crystal & symmetry & system & theory & remark & (0/−) charge transition level above the VBM [eV] \\
\hline
GaCuTeS & Cc & point defect V$_{S}$ & ML-DD-RSH-CAM & further charges may be stable & 1.38 \\
SrO3 & Aea2 & C on O's site & ML-HSE06 hybrid DFT & further charges may be stable & 3.67 \\
Fr4Ca3H10 & Cmce & H vacancy & ML-HSE06 hybrid DFT & further charges may be stable & 3.86 \\
Ag$_{2}$VO$_{6}$As & P$\bar{1}$ & point defect Ni$_{V}$ & ML-r²SCAN with HSE06 band edges & further charges may be stable & 1.31 \\
MgB$_{2}$Se$_{4}$ & Cc & point defect Li$_{Mg}$ & ML-r²SCAN+rVV10 with HSE06 band edges & further charges may be stable & 0.50 \\
GaMg$_{2}$CuSe$_{4}$ & I$\bar{4}$2m & point defect Li$_{Mg}$ & ML-HSE06 hybrid DFT & further charges may be stable & 0.32 \\
Te$_{3}$SeO$_{8}$ & P$\bar{1}$ & point defect Cl$_{O}$ & ML-r²SCAN+rVV10 with HSE06 band edges & further charges may be stable & 2.45 \\
gallium monoselenide & R3m & point defect Cl$_{Se}$ & ML-HSE06 hybrid DFT & further charges may be stable & 1.25 \\
SnSr$_{2}$S$_{4}$ & Ama2 & point defect As$_{S}$ & ML-r²SCAN+rVV10 with HSE06 band edges & further charges may be stable & 1.76 \\
ZnCu$_{2}$SiTe$_{2}$S$_{2}$ & Fmm2 & point defect V$_{Cu}$ & ML-r²SCAN with HSE06 band edges & further charges may be stable & 0.03 \\
W$_{3}$Te$_{2}$Se$_{4}$ & P$\bar{6}$m2 & point defect N$_{Te}$ & ML-r²SCAN+rVV10 with HSE06 band edges & further charges may be stable & 0.56 \\
ZnCN2 & I-42d & Ge on N's site & ML-HSE06 hybrid DFT & further charges may be stable & 2.67 \\
Al$_{2}$Ca$_{3}$N$_{4}$ & C2/c & point defect Al$_{Ca}$ & ML-HSE06 hybrid DFT & further charges may be stable & 3.31 \\
Cu$_{2}$PbGe$_{2}$O$_{7}$ & Cmcm & point defect N$_{O}$ & ML-HSE06 hybrid DFT & further charges may be stable & 1.35 \\
Nb2Se9 & P-1 & interstitial H & ML-r²SCAN+rVV10 with HSE06 band edges & further charges may be stable & 0.59 \\
Bi$_{3}$Ag$_{3}$GeS$_{8}$ & R$\bar{3}$m & point defect V$_{S}$ & ML-HSE06 hybrid DFT & further charges may be stable & 0.63 \\
gallium mononitride & P6$_{3}$mc & point defect Cd$_{Ga}$ & ML-HSE06 hybrid DFT & further charges may be stable & 0.51 \\
HgDyRbTe$_{3}$ & Cmcm & point defect V$_{Rb}$ & ML-HSE06 hybrid DFT & further charges may be stable; 4f levels left out & 0.00 \\
AlSiP3 & Pnma & Ge on P's site & ML-r²SCAN with HSE06 band edges & further charges may be stable & 0.12 \\
In7AlAs8 & F-43m & C on As's site & ML-r²SCAN+rVV10 with HSE06 band edges & further charges may be stable & 0.03 \\
strontium thiocyanate & C2/c & point defect H$_{i}$ & ML-r²SCAN with HSE06 band edges & further charges may be stable & 2.64 \\
luzonite-type Ga$_{3}$InN$_{4}$ & - & point defect Mg$_{Ga}$ & ML-HSE06 hybrid DFT & further charges may be stable & 0.13 \\
GaSrAsO & P6$_{3}$cm & point defect V$_{As}$ & ML-r²SCAN with HSE06 band edges & further charges may be stable & 1.28 \\
Ga$_{2}$BaSi$_{2}$O$_{8}$ & C2/c & point defect Sn$_{Ga}$ & ML-DD-RSH-CAM & further charges may be stable & 6.57 \\